# Output of a DFT surrogate (not simulated directly)

crystal  space group  system  method  remark  result
Te23.3Si10O66.7 glass  -  -  ML-DFT-r2SCAN  a learned potential made the glass  static dielectric constant ε_0 15
cubic Sr2MgWO6(110) surface  -  from the bulk band edges  ML-DFT-HSE06  -  ionization potential (IP) 7.1 eV
trigonal AgSnAsIr(0001) surface  P31m  -  ML-DFT-PBEsol  -  vacuum work function 4.3 eV
GeAsTeSe glass (atomic ratio Ge:As:Te:Se = 3:22:71:4)  -  -  ML-r2SCAN+D3  a learned potential made the glass  formation energy per atom (ΔE_f) 0.1 eV/atom
tetragonal Sc4Ga5Al  P4/m  -  ML-DFT-r2SCAN  -  incompressibility 87 GPa
monoclinic NaLaO(SO4)  P2_1/c  -  ML-DFT-r2SCAN  -  incompressibility 68 GPa
Ge(100)/Sc2Sb interface  -  -  ML-r2SCAN with HSE06 band edges  this method failed a lab check  barrier height Φ_Bn 0.3 eV
KNbO3/PbZrO3 on PbSnO3(001)  -  -  an ML model of a dielectric-dependent hybrid + SOC  this method failed a lab check  valence band discontinuity ΔE_v (positive if higher in KNbO3) -0.6 eV
orthorhombic CaZn2WN4  Pmn2_1  -  ML-r2SCAN+rVV10  -  formation enthalpy -0.7 eV/atom
trigonal LaScNi2P2(10-12) surface  P-3m1  -  an ML model of the study of adsorption in HSE06 (starting from r2SCAN's structures)  -  O adsorption energy (HSE06) -1.7 eV
HgFe4Sb4S  R3m  -  ML-DD-r2SCANH with spin-orbit coupling  -  predicted energy gap 0.4 eV
GdY2Zn4GeAu5  P1  -  ML-DFT-r2SCAN  -  predicted energy gap 0.0 eV
rhombohedral K2Na2CdP2  R-3m  -  ML-HSEsol  -  total (electronic + ionic) dielectric constant 8
orthorhombic ScMg2Al  Ibam  -  ML-DFT-r2SCAN  -  predicted energy gap 0.0 eV
hexagonal Ca2Au  P6_3/mmc  -  ML-DFT-r2SCAN  -  predicted energy gap 0.0 eV
orthorhombic OsGa2  Fddd  Os–Ga exchange defect, charge: 0  ML-DFT-r2SCAN  -  site-exchange energy for two neighboring atoms 3.2 eV